# Machine-learning estimates

trigonal Ga3Te2Se in P-3m1, #164 by ML-r2SCAN+rVV10 => bulk modulus B0 30.5 GPa